Values estimated by a neural network for real and hypothetical materials (not first-principles results)

When β-Al0.75Ga1.25O3/β-Al0.5In0.25Ga1.25O3 on β-In0.5Ga1.5O3(010) is calculated with an ML model of a dielectric-dependent hybrid + spin-orbit coupling (remark: this method failed a lab check), the conduction band offset Ec(β-Al0.5In0.25Ga1.25O3) − Ec(β-Al0.75Ga1.25O3) is -0.4 eV.